Estimates for ideal, clean interfaces

Calculations on Pm-3m FeCo(110) on Ibam Ti6Ge5(011) with ML-r2SCAN+rVV10 yield an interface separation energy of 3.96 J/m^2.
Calculations on a ZrB12(100) (Fm-3m)/ScB2(0001) (P6/mmm) stack with ML-r2SCAN+rVV10 yield an interface separation energy of 4.35 J/m^2.
With ML-r2SCAN+rVV10, we obtain for a SrPd5(10-10) (P6/mmm)/Cu3Sn(021) (Pmmn) stack an interface separation energy of 3.12 J/m^2.
With ML-r2SCAN+rVV10, we obtain for a LaZn5(10-10) (P6/mmm)/ZnO(11-20) (P63mc) stack (remark: this method failed a lab check: work of separation) an interface separation energy of 1.94 J/m^2.
Calculations on I41/amd YPO4(110) on P41212 SiO2(001) with ML-r2SCAN+rVV10 yield an interface separation energy of 1.91 J/m^2.
With ML-r2SCAN+rVV10, we obtain for a FeNi(100) (P4/mmm)/Cu2GeSe3(010) (Cc) stack (remark: this method failed a lab check: work of separation) an interface separation energy of 2.24 J/m^2.
With ML-r2SCAN+rVV10, we obtain for P63mc CdS(0001)A on P-3m1 ThCu2P2(0001) an interface separation energy of 0.89 J/m^2.
With ML-r2SCAN+rVV10, we obtain for Au(001) on Ca-ended CaZrO3(010) (orthorhombic perovskite structure) (remark: this method failed a lab check: a work of adhesion's change between two substrates) a work of interfacial separation per unit area of 1 J/m^2.
With ML-r2SCAN+rVV10, we obtain for an YAg(110) (Pm-3m)/V(111) (Im-3m) stack an interface separation energy of 3.06 J/m^2.
Calculations on a Mg2Sn(110) (Fm-3m)/CdO(100) (Fm-3m) stack with ML-r2SCAN+rVV10 yield an interface separation energy of 1.44 J/m^2.
With ML-r2SCAN+rVV10, we obtain for a SnWO4(010) (Pnna)/Rb2Se(111) (Fm-3m) stack an interface separation energy of 0.65 J/m^2.
With ML-r2SCAN+rVV10, we obtain for a RuAl(100) (Pm-3m)/ZnSnO3(11-20) (R3c) stack (remark: this method failed a lab check: work of separation) an interface separation energy of 2.57 J/m^2.
With ML-r2SCAN+rVV10, we obtain for a BeO(10-10) (P63mc)/CaSb2O6(10-12) (P-31m) stack an interface separation energy of 0.97 J/m^2.
Calculations on Fm-3m Fe3Si(111) on R32 Ni3S2(10-11) with ML-r2SCAN+rVV10 yield an interface separation energy of 2.53 J/m^2.
With ML-r2SCAN+rVV10, we obtain for an Yb(111) (Fm-3m)/AgScSe2(10-10) (P-3m1) stack (remark: this method failed a lab check: work of separation) an interface separation energy of 2.01 J/m^2.
With ML-r2SCAN+rVV10, we obtain for a Pd3Sn(111) (Pm-3m)/TiSe2(0001) (P-3m1) stack an interface separation energy of 0.95 J/m^2.
With ML-r2SCAN+rVV10, we obtain for a HfZrO4(001) (P-1) [baddeleyite (001)]/YScO3(110) (Pnma) stack an interface separation energy of 2.53 J/m^2.
With ML-r2SCAN+rVV10, we obtain for a LaP(100) (Fm-3m)/ZnTe(100) (F-43m) stack an interface separation energy of 1.04 J/m^2.
With ML-r2SCAN+rVV10, we obtain for P-3m1 La2O2S(01-11) on I4/mmm Tb2O2Te(101) an interface separation energy of 0.87 J/m^2.
Calculations on a Re(0001)/NbB(010) stack with ML-r2SCAN+rVV10 (remark: this method has passed no lab check, and failed one on pairs that react) yield a work of interfacial separation per unit area of 4.85 J/m^2.
Calculations on P-43m Cu3TaS4(100) on P63mc GaN(11-20) with ML-r2SCAN+rVV10 yield an interface separation energy of 1.2 J/m^2.
Calculations on Pnma GaO2H(100) on Fm-3m PbS(100) with ML-r2SCAN+rVV10 yield an interface separation energy of 0.33 J/m^2.
Calculations on Pnma YCuS2(001) on R-3m KYS2(0001) with ML-r2SCAN+rVV10 yield an interface separation energy of 0.62 J/m^2.
Calculations on a TaS2(0001) (P63/mmc)/Ag(100) (Fm-3m) stack with ML-r2SCAN+rVV10 yield an interface separation energy of 1.4 J/m^2.